Rough figures, taken from calculations and perturbed at random

Task: estimate the approximate HSE result for N on O's site next to Ti on Hf's site in HfO2 (Pca21) (remark: some electrons of N_O–Ti_Hf(-6) may be the host's own; N_O–Ti_Hf(-6) may not be converged).
Answer: (5-/6-) thermodynamic transition level above the valence band edge 6.34 eV